Rough figures, taken from calculations and perturbed at random

approximate HSE06 predicts that a fluorine atom occupying an oxygen site next to a hydrogen atom at an interstitial site in rhombohedral LaAlO3 has a binding energy (positive if they attract) (F_O(+1) + H_i(-1) → F_O–H_i(0)) of 0.84 eV.
approximate HSE06 predicts that the first-neighbour pair formed by an interstitial Na atom and substitutional C on the O site in alpha-quartz SiO2 (remark: C_O–Na_i(+2) may not be converged) has a pair binding energy (C_O(+1) + Na_i(+1) → C_O–Na_i(+2)) of -0.57 eV.
approximate HSE06 gives the Zn_Sn-Zn_Sn pair in tetragonal rutile SnO2 (remark: Zn_Sn–Zn_Sn(-4) may not be converged) a -3/-4 thermodynamic level (from VBM) of 3.01 eV.
approximate HSE06 predicts that C on Ge's site next to interstitial F in germanium has a binding energy of the pair in charge state -1 of 0.39 eV.
approximate HSE06 predicts that C occupying one N site immediately neighbouring Ga at an interstitial site in wurtzite GaN (P63mc) has a binding energy (positive if they attract) (between neutral defects) of 3.26 eV.
approximate HSE06 predicts that B on the Al site paired with a N_i interstitial in wurtzite AlN has a fixed-charge binding energy for B_Al(0) + N_i(+1) → B_Al–N_i(+1) of 1.18 eV.
approximate r2SCAN gives the -2 state of interstitial S atoms in bixbyite Y2O3 (remark: In r2SCAN a form with the displaced host atom further from the guest, or the host further rearranged, lies up to 1.1 eV below the lowest compact form) an energy barrier for diffusion (excluding formation) (in all three dimensions) of 1.47 eV.
approximate HSE06 predicts that an As_B substitution in zinc-blende BAs has a +1/0 level relative to the VBM of 1.34 eV.